Predictions of a model fitted to DFT for real and hypothetical materials:

When tetragonal Rb2KMnF6 (space group I4/m) is calculated with ML-r2SCAN+U, the conduction-band effective mass is 10.7 mₑ.
When ZrRu2O7 (space group P2/c) is calculated with ML-r2SCAN+U+rVV10, the conduction-band effective mass is 1.36 mₑ.
When monoclinic CdZn11W12O48 (space group C2) is calculated with ML-DFT (r2SCAN), the conduction-band effective mass is 2.73 mₑ.
When Ba3AgHgO5 (space group Pmn21) is calculated with ML-HSE06 with spin-orbit coupling where it matters, over all directions, the conduction-band effective mass is 1.76 mₑ.
When monoclinic KSnBr2F (space group P21/m) is calculated with ML-DFT (r2SCAN), the conduction-band effective mass is 0.65 mₑ.
We ran ML-r2SCAN+U+rVV10 on EuIBr (space group P21/c) and found that its conduction-band effective mass is 0.60 mₑ.
We ran ML-r2SCAN+rVV10 on monoclinic CsSrVTe4 (space group P21/m) and found that its conduction-band effective mass is 1.58 mₑ.
We ran ML-DFT (r2SCAN) on monoclinic PrTmTe3 (space group P21/m) and found that its conduction-band effective mass is 0.41 mₑ.
We ran ML-DFT (r2SCAN) on CaMnVSi2Ge2O12 (space group P-1) and found that its conduction-band effective mass is 16.4 mₑ.
When monoclinic MnGe3S8F48 (space group C2/m) is calculated with ML-r2SCAN+rVV10, the conduction-band effective mass is 18.1 mₑ.
When monoclinic Na3Cr(PO4)2 (space group C2/m) is calculated with ML-r2SCAN+U, the conduction-band effective mass is 9.4 mₑ.
When monoclinic SrCo(SeO3)2 (space group P21/c) is calculated with ML-r2SCAN+U, the conduction-band effective mass is 16.4 mₑ.
When AgSeS (space group P1) is calculated with ML-r2SCAN+rVV10, the conduction-band effective mass is 0.38 mₑ.
We ran ML-DFT (r2SCAN) on monoclinic Zn16Al16O15N16Se (space group Cm) and found that its conduction-band effective mass is 0.32 mₑ.
When CaC7Cu2O6·3H2O (space group P1) is calculated with ML-DFT (r2SCAN), the conduction-band effective mass is 7.6 mₑ.
When trigonal Li2V2O3F6 (space group P3121) is calculated with ML-DFT (r2SCAN), the conduction-band effective mass is 15.4 mₑ.